Properties predicted by machine learning for materials that may not exist (not first-principles results).

According to ML-r2SCAN with HSE06 band edges, Al replacing Be in tetragonal Be7MgSi8P16 (P-4, no. 81) (remark: further charges may be stable) has a transition level above valence band (+1/0) of 1.75 eV.
At the ML-DD-RSH-CAM with spin-orbit coupling level, monoclinic InCuTeS (Cc, no. 9) shows an estimated band gap of 1.28 eV.
At the ML-r²SCAN level, monoclinic PaFeBa4Te8 (C2/c, no. 15) shows a shear modulus of 13.2 GPa.
At the ML-r²SCAN level, cubic Zn2ScY (Fm-3m, no. 225) shows an energy of formation of -0.37 eV per atom.
According to ML-r2SCAN+rVV10, a-Ge47Te21Se17S15 (remark: a learned potential made the glass) has a density of 4.75 g/cm³.
According to ML-DD-RSH-CAM, Cu at an interstitial site in orthorhombic strontium stannate (SrSnO3) (Pnma, no. 62) (remark: further charges may be stable) has a transition level above valence band (+1/0) of 4.86 eV.
At the ML-r2SCAN+rVV10 level, a-Si55C45 (at.%, 2.297 g/cm3) (remark: a learned potential made the glass) shows a Young's modulus of 168 GPa.
At the ML-HSE06 level, a native Al interstitial in tetragonal Sn2AlNaSb4 (I-4, no. 82) (remark: further charges may be stable) shows a transition level above valence band (+1/0) of 0.62 eV.
At the ML-r2SCAN+rVV10 with HSE06 band edges level, the AlPO4(10-10)/RbTmS2(10-14) heterojunction (remark: 4f levels left out) shows a valence offset (film less substrate) of -4.69 eV.
According to ML-r²SCAN, TiRhGa (P4/mmm) has a plasma frequency of 2.98 eV.
According to ML-r2SCAN+U and HSE06, orthorhombic Ti6Th6Se7O14 (Pnnm, no. 58) has a static permittivity of 25.0.
According to ML-r²SCAN, orthorhombic MnZr4N2 (023) (Cmcm, no. 63) has a work function of 3.48 eV.